Estimates from a network trained on simulations (not simulated directly)

Within ML-r²SCAN+rVV10, As₃Cd₃P₂S₆Sr₁₁ (Cm) is found to have a vibrational free energy (50 K) of 26.1 meV/atom. AsO₃Ru (P2₁/c) was studied in ML-r²SCAN+rVV10, where its vibrational free energy (50 K) equals 68.2 meV/atom. Within ML-r²SCAN, AgCrF₂Po (P4/mmm) is found to have a vibrational free energy (50 K) of 30.3 meV/atom. intermetallic Cu₂Al₃ (P-3m1) was studied in ML-r²SCAN, where its vibrational free energy (50 K) equals 40.8 meV/atom. Within ML-r²SCAN, Co₃MnS₄ (cobalt manganese sulfide) (P-43m) is found to have a vibrational free energy (50 K) of 42.7 meV/atom. FOY (Fddd) was studied in ML-r²SCAN, where its vibrational free energy (50 K) equals 56.1 meV/atom. Within ML-r²SCAN, La5Zn2C2 (Pbam) is found to have a vibrational free energy (50 K) of 29.4 meV/atom. CaAl₂Si₂ (calcium aluminum silicide) (P-3m1) was studied in ML-r²SCAN, where its vibrational free energy (50 K) equals 45.8 meV/atom. Cu3Ta (P63/mmc) was studied in ML-r²SCAN, where its vibrational free energy (50 K) equals 29.8 meV/atom. Within ML-r²SCAN, MgCa₂Se₃ (magnesium calcium selenide) (Cc) is found to have a vibrational free energy (50 K) of 29.0 meV/atom. Within ML-r²SCAN, M′-type NdO₄Ta is found to have a vibrational free energy (50 K) of 66.1 meV/atom. Within ML-r²SCAN, Ca₃SnO₅ (calcium tin oxide) (R3m) is found to have a vibrational free energy (50 K) of 59.0 meV/atom. O₃PSb (P2₁/c) was studied in ML-r²SCAN+rVV10, where its vibrational free energy (50 K) equals 79.6 meV/atom. Sm4Ge3S12 (R3c) was studied in ML-r²SCAN, where its vibrational free energy (50 K) equals 37.8 meV/atom. Within ML-r²SCAN, TmPdAl (P-62m) is found to have a vibrational free energy (50 K) of 27.4 meV/atom. Within ML-r²SCAN, CaTa₂O₆ (calcium tantalum oxide) (Pbcn) is found to have a vibrational free energy (50 K) of 68.8 meV/atom. ordered SrSe₀.₂₅S₀.₇₅ (C2/m) was studied in ML-r²SCAN+rVV10, where its vibrational free energy (50 K) equals 27.7 meV/atom. As₂Ni₂O₇ (C2/m) was studied in ML-r²SCAN+U, where its vibrational free energy (50 K) equals 74.1 meV/atom. Within ML-r²SCAN, intermetallic ScNi₂Zn₂ (C2/m) is found to have a vibrational free energy (50 K) of 31.4 meV/atom. BeCoRhO4 (P4122) was studied in ML-r²SCAN+U, where its vibrational free energy (50 K) equals 86.6 meV/atom. Within ML-r²SCAN, CsAgMoO₄ (cesium silver molybdenum oxide) (P2₁/c) is found to have a vibrational free energy (50 K) of 52.6 meV/atom. Within ML-r²SCAN, Al21Ga3Tc24C8 (P4/n) is found to have a vibrational free energy (50 K) of 53.6 meV/atom. Ni₂PS₂Sb (Pca2₁) was studied in ML-r²SCAN, where its vibrational free energy (50 K) equals 41.4 meV/atom. Co2ReGa (Fm-3m) was studied in ML-r²SCAN, where its vibrational free energy (50 K) equals 34.5 meV/atom.